Estimated by a model fitted to DFT

Within ML-predicted r2SCAN+rVV10, Pm-3m NiAl (110)/P-3m1 Pr2O2S (01-11) (remark: this method failed a lab check: work of separation) is found to have an ideal work of separation (W_sep) of 1 J/m². Fm-3m ScB12 (111)/Fm-3m LaMg3 (111) was studied in ML-predicted r2SCAN+rVV10, where its ideal work of separation (W_sep) equals 4.2 J/m². P4/mmm FePt (101)/P42/mnm TiO2 (101) was studied in ML-predicted r2SCAN+rVV10 (remark: this method failed a lab check: work of separation), where its ideal work of separation (W_sep) equals 1.7 J/m². Within ML-predicted r2SCAN+rVV10, I41/amd WB (001)/R-3m RbTbSe2 (10-14) (remark: this method failed a lab check: work of separation) is found to have an ideal work of separation (W_sep) of 0.9 J/m². Within ML-predicted r2SCAN+rVV10, P6/mmm HfB2 (10-11)/Pm-3m TmAu (111) is found to have an ideal work of separation (W_sep) of 2.8 J/m². P-3m1 SnS2 (0001)/P-3m1 MgCl2 (0001) was studied in ML-predicted r2SCAN+rVV10, where its ideal work of separation (W_sep) equals 0.2 J/m².